Surrogate-model predictions

[estimated r2SCAN+rVV10] P42/mnm MgTa2O6(100) on Fm-3m NaBr(100): work of separation W_sep = 0.33 J/m2
[estimated r2SCAN+rVV10] ZrRu(100) [Pm3̄m]/Ba₃GeO(010) [Pnma] junction (remark: this method failed a lab check: work of separation): work of separation W_sep = 1.66 J/m2
[estimated r2SCAN+rVV10] Ga(010) on Sr-ended SrZrO3(101) (orthorhombic perovskite structure) (remark: this method failed a lab check: a work of adhesion's change between two substrates): work of separation W_sep = 0.86 J/m2
[estimated r2SCAN+rVV10] P6/mmm SrAg5(10-10) on I-42d ZnSiAs2(100) (remark: this method failed a lab check: work of separation): work of separation W_sep = 1.22 J/m2
[estimated r2SCAN+rVV10] Re(0001) [P6₃/mmc]/LaRh(001) [Cmcm] junction: work of separation W_sep = 2.96 J/m2
[estimated r2SCAN+rVV10] CoF₂(101) [P4₂/mnm]/NaBiO₃(0001) [R3̄] junction: work of separation W_sep = 0.45 J/m2
[estimated r2SCAN+rVV10] Nb₂AlC(0001) [P6₃/mmc]/CoGe₂(110) [Cmce] junction: work of separation W_sep = 4.24 J/m2
[estimated r2SCAN+rVV10] RuAl(110) [Pm3̄m]/FeCo(110) [Pm3̄m] junction: work of separation W_sep = 4.24 J/m2
[estimated r2SCAN+rVV10] W₂C(101) [Pbcn]/MnPd(110) [P4/mmm] junction: work of separation W_sep = 3.62 J/m2
[estimated r2SCAN+rVV10] In(001) [I4/mmm]/BaMg₂Bi₂(101̄1) [P3̄m1] junction (remark: this method failed a lab check: work of separation): work of separation W_sep = 0.64 J/m2
[estimated r2SCAN+rVV10] ScPt(110) [Pm3̄m]/GaN(110) [F4̄3m] junction (remark: this method failed a lab check: work of separation): work of separation W_sep = 3.59 J/m2
[estimated r2SCAN+rVV10] Ta₅N₆(0001) [P6₃/mcm]/Ga₂O₃(101̄1) [R3̄c] junction (remark: this method failed a lab check: work of separation): work of separation W_sep = 3.41 J/m2
[estimated r2SCAN+rVV10] YGe₃(010) [Cmcm]/Mo(100) [Im3̄m] junction: work of separation W_sep = 4.19 J/m2
[estimated r2SCAN+rVV10] Ga₂AsP(100) [P4̄m2] [zincblende (110)]/TiS₃(001) [P2₁/m] junction: work of separation W_sep = 0.25 J/m2
[estimated r2SCAN+rVV10] Cmcm NaAlF4(010) on R-3m BaSiF6(10-10): work of separation W_sep = 0.26 J/m2
[estimated r2SCAN+rVV10] YB₂(101̄0) [P6/mmm]/BeS(110) [F4̄3m] junction (remark: this method failed a lab check: work of separation): work of separation W_sep = 1.8 J/m2
[estimated r2SCAN+rVV10] CrB₄(001) [Pnnm]/La₄Ti₃O₁₂(0001) [R3̄] junction (remark: this method failed a lab check: work of separation): work of separation W_sep = 1.4 J/m2
[estimated r2SCAN+rVV10] TmAu(111) [Pm3̄m]/GaN(0001)B [P6₃mc] junction (remark: this method failed a lab check: work of separation): work of separation W_sep = 3.5 J/m2
[estimated r2SCAN+rVV10] Co₂AlSi₂(0001) [P3̄m1]/MgBe₂N₂(0001) [P3̄m1] junction (remark: this method failed a lab check: work of separation): work of separation W_sep = 0.74 J/m2
[estimated r2SCAN+rVV10] HfO₂(011) [Pbca]/SrZnO₂(100) [Pnma] junction: work of separation W_sep = 1.36 J/m2
[estimated r2SCAN+rVV10] CoGa(110) [Pm3̄m]/Pt₂B(101̄0) [P6₃/mmc] junction: work of separation W_sep = 3.37 J/m2
[estimated r2SCAN+rVV10] Ru₅Si₃(010) [Pbam]/AgAuF₄(110) [I4/mcm] junction (remark: this method failed a lab check: work of separation): work of separation W_sep = 2.59 J/m2
[estimated r2SCAN+rVV10] SiTe₂(0001) [P3̄m1]/Rh(100) [Fm3̄m] junction: work of separation W_sep = 2.7 J/m2
[estimated r2SCAN+rVV10] CrB₄(100) [Pnnm]/Ru(0001) [P6₃/mmc] junction: work of separation W_sep = 5 J/m2